Output of a DFT surrogate for possibly hypothetical materials (not calculations):

Crystal, Space group, Functional, Static dielectric constant κ
Cu2Pd3O8, C2/m, ML-r²SCAN+U and HSE06, 11.2
copper sulfate, P2/c, "ML-r²SCAN+U, with HSE06's ε∞", 6.09
ordered Mg0.25Zn0.75Se, P-43m, ML-DFT (r2SCAN), 8.8
C7H5ClN2O, P-1, ML-DFT (r2SCAN), 4.21
InGaO3, C2/m, ML-r²SCAN+rVV10 and HSE06, 9.9
Zn4MnTe4Se, I-4, ML-r²SCAN+rVV10 and PBEsol+U, 10.9
CdIn3PSe4, R3m, ML-r²SCAN+rVV10, 10.1
CsSrDyAg4Se5, P2_1/c, ML-HSEsol, 13.4
Al2Te2O, Cc, ML-r²SCAN and r²SCAN+rVV10, 9.3
zirconyl fluoride, Immm, ML-r²SCAN+rVV10 and HSE06, 14.9
barium metatantalate, C2/c, ML-DFT (r2SCAN), 25.0
Ti3Al2Cu3P8O32, P2_1, ML-DFT (r2SCAN), 8.7